Estimates, from a fitted model

ML-estimated band gap E_g [eV]
LiInTe2O6 is 4.12
K2PbCl4 is 3.99
EuAgP3.97As0.03O12 is 3.25
Zn0.09Mn0.91Ga2Se4 is 2.54
Hg2SbN3 is 0.96
Cs2SnI3.63Br2.37 is 1.61
CuGa0.4In0.6Te2 (I-42d) is 1.11
Rb3Y1.96Ho0.04B3O9 is 5.65
Al0.9Ga0.1Sb0.3As0.7 is 1.72
Ag0.15Li0.85AuI4 is 0.97
Zn0.59Cd0.41Te (F-43m, #216) is 1.92
Cs1.98Rb0.02AgBiBr6 is 2.14
GeC (P63mc, #186) is 2.80
BaZn1.8Cu1.2Te4 is 1.01
Sb0.8Bi7.2Se9 is 0.42
SrK4(BO3)2 is 4.93